Estimates for ideal, clean interfaces

Fm-3m RaF2(111) on P21/m PbTi3O7(001) was studied in ML-predicted r2SCAN+rVV10, where its work of separation equals 1.72 J/m².

Within ML-predicted r2SCAN+rVV10, Cu$_{2}$CdSiTe$_{4}$ (001) on Ba$_{2}$ZrO$_{4}$ (001) is found to have a work of separation of 0.81 J/m².

I4/mmm NbPd3(101) on Pm-3m LiTl(110) was studied in ML-predicted r2SCAN+rVV10, where its work of separation equals 2.58 J/m².

P63/mmc Ta4AlC3(0001) on P63/mmc Na3Sb(0001) was studied in ML-predicted r2SCAN+rVV10 (remark: this method failed a lab check: work of separation), where its work of separation equals 1.33 J/m².

Within ML-predicted r2SCAN+rVV10, LuS (100) on Hf$_{3}$Ge (100) is found to have a work of separation of 2.47 J/m².

ScPO$_{4}$ (100) on BaPdS$_{2}$ (010) was studied in ML-predicted r2SCAN+rVV10, where its work of separation equals 0.82 J/m².

hexagonal NbN (10$\bar{1}$0) on Cu$_{3}$Sn (001) was studied in ML-predicted r2SCAN+rVV10, where its work of separation equals 1.08 J/m².

Within ML-predicted r2SCAN+rVV10, Fm-3m Pd(111) on P63/mmc MnTe(10-12) (remark: this method failed a lab check: work of separation) is found to have a work of separation of 2.19 J/m².

Within ML-predicted r2SCAN+rVV10, AlTaO$_{4}$ (010) on MgWO$_{4}$ (010) is found to have a work of separation of 1.86 J/m².

Rh$_{2}$P (100) on Cu$_{2}$WS$_{4}$ (001) was studied in ML-predicted r2SCAN+rVV10 (remark: this method failed a lab check: work of separation), where its work of separation equals 2.04 J/m².

Within ML-predicted r2SCAN+rVV10, Cmcm TaB(010) on F-43m BN(110) (remark: this method failed a lab check: work of separation) is found to have a work of separation of 2.9 J/m².

cubic NbN (100) on CaGa$_{2}$As$_{2}$ (11$\bar{2}$0) was studied in ML-predicted r2SCAN+rVV10 (remark: this method failed a lab check: work of separation), where its work of separation equals 1.2 J/m².

Within ML-predicted r2SCAN+rVV10, Nb (110) on ScPt (110) is found to have a work of separation of 3.64 J/m².

I-4 Ni3P(110) on Fm-3m K2O(110) was studied in ML-predicted r2SCAN+rVV10 (remark: this method failed a lab check: work of separation), where its work of separation equals 1.03 J/m².

Within ML-predicted r2SCAN+rVV10, PtSn (10$\bar{1}$1) on Ba$_{2}$ZrO$_{4}$ (001) (remark: this method failed a lab check: work of separation) is found to have a work of separation of 1.07 J/m².

Within ML-predicted r2SCAN+rVV10, Co$_{2}$MnAl (111) on TiSi$_{2}$ (001) (Fddd) is found to have a work of separation of 4.33 J/m².

Within ML-predicted r2SCAN+rVV10, P4/mmm CoPt(100) on C2/c GdNbO4(010) (remark: this method failed a lab check: work of separation) is found to have a work of separation of 1.38 J/m².

Nb$_{2}$Se (001) on ThRh$_{3}$ (110) was studied in ML-predicted r2SCAN+rVV10, where its work of separation equals 2.66 J/m².

Within ML-predicted r2SCAN+rVV10, LaBi (100) on TaTe$_{4}$ (100) is found to have a work of separation of 0.68 J/m².

Within ML-predicted r2SCAN+rVV10, Hf$_{2}$Si (001) on IrO$_{2}$ (110) is found to have a work of separation of 5.77 J/m².

Fm-3m Ni(111) on Pa-3 RuSe2(100) was studied in ML-predicted r2SCAN+rVV10 (remark: this method failed a lab check: work of separation), where its work of separation equals 2.39 J/m².

Within ML-predicted r2SCAN+rVV10, cubic La (100) on LiCl (100) (remark: this method failed a lab check: work of separation) is found to have a work of separation of 0.51 J/m².

CaAgAs (10$\bar{1}$0) on SrZn$_{2}$As$_{2}$ (0001) was studied in ML-predicted r2SCAN+rVV10, where its work of separation equals 1.47 J/m².

Within ML-predicted r2SCAN+rVV10, NbPd$_{3}$ (001) on AgAuF$_{4}$ (100) (remark: this method failed a lab check: work of separation) is found to have a work of separation of 4.04 J/m².

TaS$_{2}$ (0001) on PtSi (011) was studied in ML-predicted r2SCAN+rVV10, where its work of separation equals 1.32 J/m².

TiS$_{3}$ (001) on CaPtF$_{6}$ (01$\bar{1}$2) was studied in ML-predicted r2SCAN+rVV10, where its work of separation equals 0.25 J/m².

Co$_{2}$Si (001) on TaSe$_{3}$ (001) was studied in ML-predicted r2SCAN+rVV10, where its work of separation equals 1.93 J/m².

MoSi$_{2}$ (001) on DyH$_{2}$ (110) was studied in ML-predicted r2SCAN+rVV10, where its work of separation equals 2.05 J/m².

Within ML-predicted r2SCAN+rVV10, PdCoO$_{2}$ (0001) on Pt (110) is found to have a work of separation of 4.29 J/m².

Ti$_{3}$InN (100) on TlAsS$_{2}$ (001) was studied in ML-predicted r2SCAN+rVV10 (remark: this method failed a lab check: work of separation), where its work of separation equals 2.94 J/m².

Ag (100) on Nb$_{5}$B$_{6}$ (010) was studied in ML-predicted r2SCAN+rVV10, where its work of separation equals 2.83 J/m².

I4/mmm In(110) on Pmc21 AlInN2(010) [wurtzite (10-10)] was studied in ML-predicted r2SCAN+rVV10 (remark: this method failed a lab check: work of separation), where its work of separation equals 1.6 J/m².